At the ML-r2SCAN+rVV10 level, tin selenohypodiphosphate (Sn₂P₂Se₆) [Pc, #7] shows a mean lattice thermal conductivity with one isotope of each element at 300 K by the Boltzmann equation in r2SCAN of 0.5 W/(m K).